Machine-learning estimates, not calculations

According to ML-estimated HSE06, a Se atom occupying an As lattice site complexed with antisite As on the B sublattice in c-boron arsenide has a pair binding energy for neutral defects (positive means attraction) of 1.02 eV.

At the surrogate HSE06 level, Cr at an interstitial site complexed with a Mn atom occupying an Al lattice site in alpha-alumina shows a pair binding energy for Mn(Al)^+ + Cr(i)^2+ → (Mn(Al)-Cr(i))^3+ (positive means attraction) of -0.09 eV.